1. Ag7 Cu1 Ga5 Hf5 Ru6 (I4/mmm, #139): ML-DFT (r2SCAN) imaginary dielectric function ε2(633 nm) 21.4